# Estimates from a network trained on simulations

When As1 Mg1 Sb1 Sr2 (space group Cmc2_1) is calculated with ML-r²SCAN, the r2SCAN gap without the coupling is 1.32 eV.
We ran ML-r²SCAN on TiCaPtIr (space group F-43m) and found that its rms Fermi velocity is 5.13 ×10⁵ m/s.
When Sr30MnFeMo4O43 (space group Cmmm) is calculated with ML-r2SCAN+U shifted to the HSE06 gap, the refractive index at 589 nm is 2.00.
We ran ML-r2SCAN+rVV10 on Mo (110) on top of Ni2Si (210) (remark: this method failed a lab check) and found that its work of adhesion (at most twice the metal's surface energy) is 4.73 J/m².